BaC2 [I4/mmm] by ML-r²SCAN → G 16.3 GPa
orthorhombic Be₂CrN₃ [#64] by ML-r²SCAN → estimated VBM–CBM gap 0.00 eV
a-Zr₁₆.₈B₁₂.₅Al₉.₈O₄₈N₁₂.₈ by ML-r²SCAN (remark: a learned potential made the glass) → static dielectric constant ε0 14.5
CuGa₂/α-Ga₂O₃ (0001) contact by ML-r2SCAN with HSE06 band edges (remark: this method failed a lab check) → Schottky barrier Φn 0.87 eV